# Values estimated by a neural network for possibly hypothetical materials (not first-principles results)

ML-HSE06 + spin-orbit coupling gives In0.1875Al0.8125As/AlP0.6875Sb0.3125 on MgSe(001) (remark: this method failed a lab check) a valence band discontinuity ΔEv (positive if higher in In₀.₁₈₇₅Al₀.₈₁₂₅As) of -0.25 eV.